Estimates for ideal, clean interfaces

ML-predicted r2SCAN+rVV10 gives monoclinic Pd7Se2(100) with a cubic HfB12(111) overlayer a work of separation (WoS) of 3.55 J/m².

ML-predicted r2SCAN+rVV10 gives L12 TmIn3(111) with an orthorhombic IrSi(101) overlayer a work of separation (WoS) of 2.33 J/m².

ML-predicted r2SCAN+rVV10 predicts that CsCl-type VTc(100) with a hexagonal Zn(0001) overlayer has a work of separation (WoS) of 3.54 J/m².

ML-predicted r2SCAN+rVV10 gives Pnma PtSi(011) on R-3m RbLuO2(0001) (remark: this method failed a lab check: work of separation) a work of separation (WoS) of 0.65 J/m².

ML-predicted r2SCAN+rVV10 gives P4/mmm CuAu(101) on P63/mmc SrAgP(10-12) (remark: this method failed a lab check: work of separation) a work of separation (WoS) of 1.69 J/m².

ML-predicted r2SCAN+rVV10 predicts that I4/m Hf5Te4(100) on F-43m ZnTe(110) (remark: this method failed a lab check: work of separation) has a work of separation (WoS) of 0.3 J/m².

ML-predicted r2SCAN+rVV10 gives tetragonal Pd4Se(100) with a tetragonal NbP(103) overlayer a work of separation (WoS) of 3.31 J/m².

ML-predicted r2SCAN+rVV10 gives Fm-3m Xe(111) on Pnma Ca3SiO(110) a work of separation (WoS) of 0.17 J/m².